Machine-learning estimates for possibly hypothetical materials.

We ran ML-r2SCAN+rVV10 with HSE06 band edges on single-layer WSSe (Se side down) in contact with HfTe₂ (remark: this method failed a lab check) and found that its electron barrier is 1.5 eV.